Estimated by a model fitted to DFT

monoclinic HfO2, As on the O site next to In on the Hf site by ML-estimated HSE06 -> binding energy evaluated at mid-gap 0.17 eV
zinc-blende InP, complex of substitutional gallium on the phosphorus sublattice and a selenium atom occupying a phosphorus site by estimated HSE06 (remark: shallow levels aren't counted) -> 0/-1 ionization level above the VBM 0.88 eV
diamond (C), In on C's site next to interstitial C by ML-estimated HSE06 -> binding energy with the Fermi level at the conduction band's bottom 1.85 eV
In2O3 in Ia-3, migration of interstitial W, bixbyite, charge +3 by ML-r2SCAN -> activation energy for migration 1.75 eV
4H-SiC, Si on the C site paired with a Co_i interstitial by ML-HSE06 (remark: shallow levels aren't counted) -> energy of the 0/-1 transition above the valence band top 3.08 eV
tetragonal ZrO2, Pt on interstitial sites carrying total charge +2 by ML-predicted r2SCAN -> migration barrier 1.94 eV
silicon, one Sn atom in place of a host Si atom in the first coordination shell of an extra Fe atom between lattice sites by estimated HSE06 (remark: shallow levels aren't counted) -> +1/0 charge-state transition energy above the VBM 0.79 eV
α-Al2O3, Br in place of one O atom next to C on the Al site by surrogate HSE06 -> binding energy (positive if they attract) (between neutral defects) 4.81 eV
zinc-blende AlAs in F-43m, interstitial K atom paired with the Se-on-As substitution at nearest-neighbour distance by surrogate HSE06 -> binding energy associated with Se_As(+1) + K_i(+1) + 2 e⁻ → Se_As–K_i(0) 0.04 eV
wurtzite GaN, Mo_Ga-V_N complex by ML-predicted HSE06 (remark: shallow levels aren't counted) -> ε(+3/+2) − E_V 0.85 eV
wurtzite ZnO in P63mc, one Te atom in place of a host O atom with substitutional Ga on the Zn site as its nearest neighbour by estimated HSE06 -> binding energy of the pair in charge state +1 0.05 eV
wurtzite AlN, arsenic in place of one nitrogen atom next to magnesium replacing an aluminum atom by ML-predicted HSE06 -> binding energy (positive if they attract) (As_N(+3) + Mg_Al(0) + h⁺ → As_N–Mg_Al(+4)) 2.75 eV
InGaZnO4 in P2/m, Hf-on-Zn substitution paired with Na occupying one In site at nearest-neighbour distance, an ordered alloy by surrogate HSE06 -> Fermi-level-dependent binding energy at the valence band's top 0.13 eV
zinc-blende CdTe in F-43m, complex of F at a Te site and interstitial C by ML-predicted HSE06 -> binding energy (positive if they attract) (F_Te(-1) + C_i(0) → F_Te–C_i(-1)) 1.12 eV
beta-Ga2O3, substitutional As on the O site immediately neighbouring Li on the Ga sublattice by ML-predicted HSE06 (remark: shallow levels aren't counted) -> energy of the +1/-1 transition above the valence band top 2.81 eV
zinc-blende GaAs in F-43m, N_As-Cu_i pair by estimated HSE06 -> energy lowering upon pairing, N_As(0) + Cu_i(-1) → N_As–Cu_i(-1) 0.61 eV
hexagonal La2O3 in P-3m1, Zr on La's site next to interstitial Ni by ML-predicted HSE06 -> binding energy (positive if they attract) (Zr_La(+1) + Ni_i(+2) → Zr_La–Ni_i(+3)) 0.31 eV
2H-MoS2, indium atom occupying a molybdenum site beside iron at a molybdenum site by surrogate HSE06 -> neutral-state association energy -0.06 eV